Estimates for ideal, clean interfaces

1. film of hexagonal ScB₂(10-11) on AuCu3-type TmIn₃(100): estimated r²SCAN+rVV10 work of separation 2.29 J/m²